Surrogate-model predictions

Within ML-estimated r2SCAN+rVV10, Pm-3m ScAl3(110) on P4/mmm MnPt(110) is found to have an ideal work of separation (W_sep) of 3.32 J/m².

Pbcn W2C(010) on Pnma SnSe(100) was studied in ML-estimated r2SCAN+rVV10 (remark: this method failed a lab check: work of separation), where its ideal work of separation (W_sep) equals 2.08 J/m².

orthorhombic V3B4(001) deposited on TiO2(100) (P4_2/mnm) was studied in ML-estimated r2SCAN+rVV10 (remark: this method failed a lab check: work of separation), where its ideal work of separation (W_sep) equals 2.41 J/m².

orthorhombic ZrTe5(010) deposited on cubic PtIn2(111) was studied in ML-estimated r2SCAN+rVV10, where its ideal work of separation (W_sep) equals 0.49 J/m².

Within ML-estimated r2SCAN+rVV10, a film of Sc(0001) on rutile-structured OsO2(101) (remark: this method has passed no lab check, and failed one on pairs that react) is found to have a separation work of 5.82 J/m².

P4/mbm Hf3Si2(100) on P42/nmc HfO2(100) was studied in ML-estimated r2SCAN+rVV10 (remark: this method failed a lab check: work of separation), where its ideal work of separation (W_sep) equals 2.05 J/m².

Within ML-estimated r2SCAN+rVV10, cubic La(111) deposited on hexagonal AgCoO2(0001) (remark: this method failed a lab check: work of separation) is found to have an ideal work of separation (W_sep) of 3.58 J/m².

Within ML-estimated r2SCAN+rVV10, hexagonal Ti3Al(10-10) deposited on cubic TiN(100) is found to have an ideal work of separation (W_sep) of 3.16 J/m².

cubic InTe(110) deposited on cubic Au(110) was studied in ML-estimated r2SCAN+rVV10, where its ideal work of separation (W_sep) equals 1.38 J/m².

Within ML-estimated r2SCAN+rVV10, Pa-3 RuTe2(110) on Fm-3m CdF2(110) is found to have an ideal work of separation (W_sep) of 0.72 J/m².

Within ML-estimated r2SCAN+rVV10, cubic Pd(100) deposited on hexagonal Sr(10-11) is found to have an ideal work of separation (W_sep) of 2.83 J/m².

Pm-3m HoHg(100) on Fd-3m LiGa(111) was studied in ML-estimated r2SCAN+rVV10, where its ideal work of separation (W_sep) equals 1.81 J/m².

Within ML-estimated r2SCAN+rVV10, hexagonal Be(10-11) deposited on trigonal Ti3O(10-10) is found to have an ideal work of separation (W_sep) of 3.14 J/m².

Within ML-estimated r2SCAN+rVV10, hexagonal Zr2InN(0001) deposited on hexagonal WSe2(0001) (remark: this method failed a lab check: work of separation) is found to have an ideal work of separation (W_sep) of 1.79 J/m².

rhombohedral Y2C(0001) deposited on cubic Li3Sb(111) was studied in ML-estimated r2SCAN+rVV10 (remark: this method failed a lab check: work of separation), where its ideal work of separation (W_sep) equals 0.91 J/m².

cubic YSb(100) deposited on tetragonal CuPN2(101) was studied in ML-estimated r2SCAN+rVV10 (remark: this method failed a lab check: work of separation), where its ideal work of separation (W_sep) equals 2.27 J/m².

Pnma Ni3B(001) on Pmc21 AlGaN2(010) [wurtzite (10-10)] was studied in ML-estimated r2SCAN+rVV10 (remark: this method failed a lab check: work of separation), where its ideal work of separation (W_sep) equals 3.65 J/m².

Pm-3n Nb3Te(111) on C2/c SrSiO3(10-1) was studied in ML-estimated r2SCAN+rVV10 (remark: this method failed a lab check: work of separation), where its ideal work of separation (W_sep) equals 1.06 J/m².

orthorhombic TiGe2(111) deposited on hexagonal Pt2Ge(10-10) was studied in ML-estimated r2SCAN+rVV10, where its ideal work of separation (W_sep) equals 2.68 J/m².

cubic LiI(100) deposited on hexagonal LaSeF(10-12) was studied in ML-estimated r2SCAN+rVV10, where its ideal work of separation (W_sep) equals 0.67 J/m².

Within ML-estimated r2SCAN+rVV10, hexagonal Ru(0001) deposited on cubic CoAl(100) is found to have an ideal work of separation (W_sep) of 5.28 J/m².

cubic PrN(100) deposited on cubic AlAs(100) was studied in ML-estimated r2SCAN+rVV10, where its ideal work of separation (W_sep) equals 1.33 J/m².

Within ML-estimated r2SCAN+rVV10, P63/mmc Tm(0001) on P63/mcm Hf5Ge3(10-11) is found to have an ideal work of separation (W_sep) of 2.86 J/m².

trigonal MgBr2(0001) deposited on monoclinic BiO2(111) was studied in ML-estimated r2SCAN+rVV10, where its ideal work of separation (W_sep) equals 0.27 J/m².